None of the values below was calculated or measured; each is a machine-learned estimate of what the named method would yield. Some random noise has been added.

Entry for the tin–vacancy complex (Sn<sub>B</sub>–V<sub>B</sub>) in h-BN: ML-predicted HSE06 hybrid DFT binding energy (positive if they attract) (between neutral defects) = 6.51 eV.
Estimated binding energy of the complex (isolated defects minus complex) for neutral pair from neutral constituents for vanadium in an interstitial position next to a substitutional sodium impurity at the germanium site in zinc-blende Si0.5Ge0.5 (an ordered alloy) (ML-predicted HSE06 hybrid DFT): about 2.46 eV.
Applied to the Nb_i defect in the interfacial region of TaB/Si(110) (remark: an idealized interface), ML-predicted r2SCAN meta-GGA gives the best-site segregation energy as -1.8 eV.
For the interface segregation energy of interstitial B at the buried interface of VGe2-covered SiGe(110) (remark: an idealized interface), ML-predicted r2SCAN meta-GGA yields -3.04 eV.
Within the ML-predicted r2SCAN meta-GGA approximation, the segregation energy (minimum dopant energy over interface sites minus its energy within the semiconductor) for the Na interstitial located at the Ge(001)/FeGe boundary (remark: an idealized interface) takes the value -1.7 eV.
Estimated film-substrate work of separation (including relaxation, with the impurity remaining on the surface where it is more stable) for the interface between CuPd(110) and YVO4(100) containing F at 7.9 atoms per nm² (remark: not checked against measurements) (ML-predicted r2SCAN meta-GGA): 0.68 J/m^2.
